Q: What does ML-r²SCAN give for MgZnSi in P63/mmc?
A: The electrical resistivity at 300 K is 39.4 micro-ohm cm.

Task: estimate the ML-r²SCAN result for orthorhombic TmCaSrSbO6 (011) in #19 (from the bulk band edges) (remark: 4f levels left out).
Answer: ionization potential (IP) 5.28 eV

Task: estimate the ML-r2SCAN with hybrid band edges result for GaAs covered by a-Sn0.6Hf0.4O1.71N0.19 (remark: a learned potential made the glass; this method failed a lab check).
Answer: conduction band discontinuity (Sn0.6Hf0.4O1.71N0.19 relative to GaAs) -0.08 eV

Task: estimate the ML-r²SCAN result for the (10-11) surface of BaCo2In9 in P6/mmm.
Answer: surface energy per unit area 0.78 J m⁻²